Crystal, Space group, Theory, Remark, Result
Nb19Ge5, "P2/m, #10", ML-DFT-r2SCAN, -, estimated band gap 0.00 eV
CsTi3Te2, P4/nmm, ML-rev-vdW-DF2, -, energy of formation -0.62 eV per atom
cubic HgF2(110) grown on cubic InP(110), -, ML-r2SCAN+rVV10, this method failed a lab check, work of separation 2.10 J/m²
non-crystalline La0.88Si0.12O0.399N0.774, -, ML-r2SCAN+rVV10, a learned potential made the glass, density 5.99 g/cm³